Within ML-r²SCAN+U, TlUNb₂O₈ (No. 164) is found to have a me* in the ab plane of 2.42 m0. Within ML-r²SCAN+rVV10, C₁₈H₂₁O₆Ca (No. 1) is found to have a predicted min. direct gap of 3.73 eV. Within ML-DFT (r2SCAN), Bi₇RhB₆O₁₈ (No. 148) is found to have a Debye temperature θD from the average phonon frequency of 853 K. La3Lu5TiO14 (P321) was studied in ML-DFT (r2SCAN), where its largest squared electromechanical coupling coefficient for thickness vibration equals 0.23 %. LaRb₃I₆ (No. 84) was studied in ML-r²SCAN+rVV10, where its specific heat at constant volume at 298 K equals 0.212 J/(g K). MoScB₄ (No. 191) was studied in ML-DFT (r2SCAN), where its cohesive energy equals 6.44 eV per atom. Within ML-r²SCAN+rVV10 shifted to the HSE06 gap, Rb₃FrGeTe₃S (No. 115) is found to have a V-number of 8.7. TaRhBa₂O₆ (No. 12) was studied in ML-DFT (r2SCAN), where its cohesive energy equals 6.16 eV per atom.